Surrogate-model predictions

According to estimated HSE06, Be on Zn's site next to a vacancy of In in InGaZnO4 [P2/m] (an ordered alloy) has a binding energy with pair and constituents neutral of 0.18 eV.

According to estimated HSE06, a Ti_Hf substitution next to an extra, interstitial hydrogen atom in polar orthorhombic HfO2 [Pca21] has a binding energy of the complex formed via Ti_Hf(-2) + H_i(-1) → Ti_Hf–H_i(-3) of -0.02 eV.

At the surrogate HSE06 level, a complex of substitutional Ta on the Ti sublattice and Ta on the Ti site in rutile TiO2 [P42/mnm] shows a binding energy (positive if they attract) (between neutral defects) of 0.08 eV.

According to ML-predicted HSE06, an interstitial Cu atom paired with an interstitial Fe atom at nearest-neighbour distance in sinoite (Si2N2O) has a pair binding energy at total charge -1 of 0.91 eV.

At the estimated HSE06 level, As on N's site next to interstitial F in bulk hexagonal BN shows a binding energy (positive if they attract) (As_N(+1) + F_i(-1) → As_N–F_i(0)) of 2.41 eV.

At the ML-predicted HSE06 level, Be occupying one Si site and the Nb-on-Si substitution on neighbouring sites in alpha-quartz SiO2 shows a neutral binding energy of 4.28 eV.

At the ML-estimated HSE06 level, Ge on Al's site next to Sn on Al's site in α-Al2O3 shows an energy lowering upon pairing, Ge_Al(-1) + Sn_Al(+1) → Ge_Al–Sn_Al(0) of 0.77 eV.

At the ML-estimated HSE06 level, the copper interstitial next to the vanadium interstitial in wurtzite ZnO [No. 186] shows a binding energy Eb for (Cuᵢ–vanadiumᵢ)⁵⁺ formed from Cuᵢ²⁺ + vanadiumᵢ³⁺ (isolated defects minus complex) of -1.88 eV.